# Predictions of a model fitted to DFT for materials that may not exist (not first-principles results)

Formula & Space group & Case & Method & Remark & Result \\
\hline
MnYCe2N2 & P63/mmc & neutral N vacancy, N-rich & ML-DFT (LDA) & - & ΔE$_{f}$ 4.01 eV \\
glassy La-doped ZrO$_{2}$ (14 cation % La) & - & - & ML-r2SCAN+rVV10 & a learned potential made the glass & Young's modulus (Y) 129 GPa \\